Ag12Sr (space group Ima2, no. 46) was studied in ML-DFT-r2SCAN, where its modulus of rigidity equals 25.0 GPa.